ML estimates for real and hypothetical materials (not calculations)

| crystal | symmetry | theory | result |
|---|---|---|---|
| tetragonal Al15 Au3 C2 Y5 | I4mm, #107 | ML-r²SCAN | electrical resistivity times electron mean free path (ρ·λ) for transport along the best axis 23.4 ×10⁻¹⁶ Ω m² |
| Na9ScMo6O24 | P1 | ML-r²SCAN + SOC | linear spin-splitting coefficient for holes 0.0611 eV Å |
| monoclinic Hf2 La1 N4 Sc1 | P2/m, #10 | ML-r²SCAN | elastic modulus c11 402 GPa |
| Cr4GaSnC2 | P-6m2 | ML-r²SCAN | root mean square (RMS) electron velocity on the Fermi surface 2.85 ×10⁵ m/s |